Estimated by a model fitted to DFT

HoRh(110) with a zirconium(0001) overlayer | surrogate r2SCAN+rVV10 | work of separation 3.25 J/m²
silicon disulfide (110) with an IrGe(001) overlayer | surrogate r2SCAN+rVV10 (remark: this method failed a lab check: work of separation) | work of separation 0.43 J/m²
P-6m2 NbN(10-10) on R-3m KErS2(0001) | surrogate r2SCAN+rVV10 (remark: this method failed a lab check: work of separation) | work of separation 0.41 J/m²
hafnium(101̄0) with a Ta₂Ni(101) overlayer | surrogate r2SCAN+rVV10 | work of separation 4.47 J/m²
nickel monoaluminide (110)/Ti-terminated titanium tin carbide (0001) stack | surrogate r2SCAN+rVV10 (remark: this method has passed no lab check, and failed one on pairs that react) | work of separation 4.13 J/m²
Y₆WO₁₂(011̄2) with a magnesium cyanamide (011̄2) overlayer | surrogate r2SCAN+rVV10 | work of separation 1.05 J/m²
CaSnF₆(112̄0) with a copper diselenide (010) overlayer | surrogate r2SCAN+rVV10 (remark: this method failed a lab check: work of separation) | work of separation 0.27 J/m²
SrZnF₄(101) with a PdCoO₂(011̄2) overlayer | surrogate r2SCAN+rVV10 (remark: this method failed a lab check: work of separation) | work of separation 1.12 J/m²
lithium(110)/Zr-terminated zirconium diboride (0001) stack | surrogate r2SCAN+rVV10 (remark: this method has passed no lab check, and failed one on pairs that react) | work of separation 2.12 J/m²
Pm-3n V3Ge(111) on P-62m CaAgP(0001) | surrogate r2SCAN+rVV10 (remark: this method failed a lab check: work of separation) | work of separation 1.66 J/m²
HfMo₂(111) with a ScRh₃(111) overlayer | surrogate r2SCAN+rVV10 | work of separation 5.2 J/m²
F-43m BAs(100) on Fm-3m KBr(100) | surrogate r2SCAN+rVV10 | work of separation 0.35 J/m²
P63/mcm Ta5N6(0001) on Cmce Ga(001) | surrogate r2SCAN+rVV10 | work of separation 2.48 J/m²
boron subphosphide (101̄1) with a hexagonal lanthanum(0001) overlayer | surrogate r2SCAN+rVV10 (remark: this method failed a lab check: work of separation) | work of separation 3.59 J/m²
niobium arsenide (103) with a scandium digermanide (021) overlayer | surrogate r2SCAN+rVV10 | work of separation 1.83 J/m²
Fm-3m Ir(110) on Pnma Sb2S3(100) | surrogate r2SCAN+rVV10 (remark: this method failed a lab check: work of separation) | work of separation 2.55 J/m²
titanium dioxide (101) [P4₂/mnm] with a platinum(100) overlayer | surrogate r2SCAN+rVV10 (remark: this method failed a lab check: work of separation) | work of separation 1.6 J/m²
OsAl₂(001) with a Ti₂GaC(0001) overlayer | surrogate r2SCAN+rVV10 (remark: this method failed a lab check: work of separation) | work of separation 3.88 J/m²
K₂MgH₄(001) with a zinc tin phosphide (100) overlayer | surrogate r2SCAN+rVV10 | work of separation 0.31 J/m²
tantalum hemicarbide (0001) with a Hf₂Ge(211) overlayer | surrogate r2SCAN+rVV10 | work of separation 4.55 J/m²
silver bromide (100) with a strontium disulfide (112) overlayer | surrogate r2SCAN+rVV10 | work of separation 0.72 J/m²
germanium(100) with a niobium-tin(100) overlayer | surrogate r2SCAN+rVV10 (remark: this method failed a lab check: work of separation) | work of separation 2.91 J/m²
bismuth oxychloride (001) with a Ni₃Sn₄(100) overlayer | surrogate r2SCAN+rVV10 (remark: this method failed a lab check: work of separation) | work of separation 0.87 J/m²
P63/mmc Er(10-10) on C2/c CaAl4O7(100) | surrogate r2SCAN+rVV10 (remark: this method failed a lab check: work of separation) | work of separation 1.82 J/m²